Predictions of a model fitted to DFT for real and hypothetical materials (not simulated directly).

We ran ML-r2SCAN meta-GGA on Cu1 Ge3 Ni4 Y2 [P-4m2, No. 115] and found that its volume-normalized absorption cross section of a small nanosphere in water (400–700 nm) is 23.2 μm²/μm³. When Co2 V5 [P21/m, No. 11] is calculated with ML-r2SCAN meta-GGA, the volume-normalized absorption cross section of a small nanosphere in water (400–700 nm) is 8.94 μm²/μm³. When Ag4 Ca3 In18 Sc4 [Cmcm, No. 63] is calculated with ML-r2SCAN meta-GGA, the volume-normalized absorption cross section of a small nanosphere in water (400–700 nm) is 12.2 μm²/μm³. When Al4 Hf3 Zn2 [C2/m, No. 12] is calculated with ML-r2SCAN meta-GGA, the volume-normalized absorption cross section of a small nanosphere in water (400–700 nm) is 11.8 μm²/μm³.